Machine-learning estimates, not calculations

## 4H-SiC, B_Si substitutional defect paired with one La atom in place of a host Si atom at nearest-neighbour distance
estimated HSE06 results
binding energy of the -1 complex: 0.97 eV